Estimates from a network trained on simulations for possibly hypothetical materials

| Formula | Functional | Remark | n-SBH [eV] |
|---|---|---|---|
| monolayer MoS2 on TaS2 | ML-r2SCAN+rVV10 with HSE06 band edges | this method failed a lab check | 1.71 |
| rhodium ditelluride/1L tungsten disulfide | ML-r2SCAN+rVV10 with HSE06 band edges | this method failed a lab check | 1.12 |
| HfSiS/1L tin disulfide | ML-r2SCAN+rVV10 with HSE06 band edges | this method failed a lab check | 0.25 |
| monolayer Bi2Te3 on Sn(101) | ML-r2SCAN+rVV10 with HSE06 band edges | this method failed a lab check | -0.65 |